Neural-network predictions for possibly hypothetical materials.

compound	space group	method	plasmonic quality −ε1/ε2 at 633 nm
HfMg2Hg3	P6/mmm, No. 191	ML-r²SCAN	0.21
Sc2Al6CoSi6Ni	C2, No. 5	ML-r²SCAN	0.02
Y5GaSb3	P63/mcm	ML-r²SCAN	0.00
BaSr5In6	Cc, No. 9	ML-r²SCAN	0.35
Hf2Ta3Ti4Fe2Mo4	R3m, No. 160	ML-r²SCAN	0.07
BaCaAu2Zn2	Imm2	ML-r²SCAN	0.60
Zr4CoCuPtRh	Fm-3m, No. 225	ML-r²SCAN	0.23
Sr2Pt4Pd3Ge	P-4m2	ML-r²SCAN	0.24
LaPtAg11	C2/m	ML-r²SCAN	0.93
Rh2HfGe	I4/mmm	ML-r²SCAN	0.00
V6PdSi	Pm-3, No. 200	ML-r²SCAN	0.27
YAg7Au5	Imm2, No. 44	ML-r²SCAN	1.71
AlTa3N2	P63/mmc	ML-r²SCAN	0.07
Mg3In2Bi2	R-3m, No. 166	ML-r2SCAN+rVV10	0.24
HfPt5Ca6	C2/m	ML-r²SCAN	0.57
La2Fe2CuHg5	P-4m2	ML-r²SCAN	0.28
K6Y5Ir2Pd	P2/c, No. 13	ML-r²SCAN	0.46
SnAu4Zn8	I4cm	ML-r²SCAN	0.93
YPd3	Pm-3m, No. 221	ML-r²SCAN	0.00
YRhNiSc2	P4/nmm, No. 129	ML-r²SCAN	0.10
Ca2Au4Ga5	Fmmm, No. 69	ML-r²SCAN	0.57
SrAlSn3	I4mm, No. 107	ML-r2SCAN+rVV10	0.04
LaGa3FeGePt4	I4mm, No. 107	ML-r²SCAN	0.14
MnFe2NiAl2	Amm2	ML-r²SCAN	0.14